amorphous Ta49Ni41La10 oxide
functional: ML-r2SCAN+rVV10
remark: a learned potential made the glass
density: 7.3 g/cm³

Cd(10-10)/MoSSe monolayer (Se side down)
functional: ML-r2SCAN+rVV10 with HSE06 band edges
remark: this method failed a lab check
electron barrier: 0.7 eV

orthorhombic TiZn$_2$CuAu$_3$ (Cmmm, No. 65)
functional: ML-DFT-r2SCAN
plasma frequency: 4.1 eV

Suzuki phase Na$_6$CdCl$_8$, S substitutional on Cl (SCl)
functional: ML-DD-RSH-CAM
remark: further charges may be stable
transition level above valence band (0/-1): 4.2 eV

α-V$_3$S(110)/hexagonal Mg(0001) stack
functional: ML-r2SCAN+rVV10
remark: this method failed a lab check
work of separation: 1.8 J/m²

Ni5PtSe8 (F-43m)
functional: ML-DFT-HSE06
estimated band gap: 0.0 eV

orthorhombic La$_3$P$_4$ (C222$_1$, No. 20)
functional: ML-r2SCAN+rVV10
mean linear thermal expansion at 300 K: 11 ppm/K

Ti2Cu3 on Si(001)
functional: ML-DFT-r2SCAN
interface energy: -0.3 J/m²

interface of Zn$_{0.3125}$Cd$_{0.6875}$Te with Hg$_{0.0625}$Mg$_{0.9375}$Te grown on Zn$_{0.375}$Cd$_{0.625}$Te(001)
functional: ML-HSE06 + SOC
remark: this method failed a lab check
electron barrier from the first layer into the second: 0.7 eV

tetragonal HgZnSn$_2$P$_4$ (I-4, No. 82), (130) slab
functional: ML-r2SCAN+rVV10
ionization energy: 5.3 eV

glassy Si$_{0.5}$Al$_{0.29}$Ta$_{0.21}$O$_{1.96}$
functional: an ML model of a learned potential
density: 3.4 g/cm³

ScNiSb (F-43m), Se on Sb's site
functional: ML-DFT-HSE06
remark: further charges may be stable
transition level above valence band (+1/0): 0.3 eV

tetragonal K$_2$SrP$_4$O$_{12}$ (I-4, No. 82), N substitutional on O (NO)
functional: ML-DFT-HSE06
remark: further charges may be stable
transition level above valence band (0/-1): 2.7 eV

orthorhombic HgCd$_2$SeS$_2$ (Cmc2$_1$, No. 36), N substitutional on S (NS), at the allowed chemical potentials that minimize its formation energy
functional: ML-r2SCAN+rVV10 with HSE06 band edges
remark: further charges may be stable
formation energy with Fermi level in mid gap: 4.0 eV

ZnAs2 (P21/c), Te on As's site
functional: ML-r2SCAN with HSE06 band edges
remark: further charges may be stable
transition level above valence band (+1/0): 0.6 eV

cubic ZrRuIrGa (F-43m, No. 216)
functional: ML-DFT-r2SCAN
bulk modulus: 224 GPa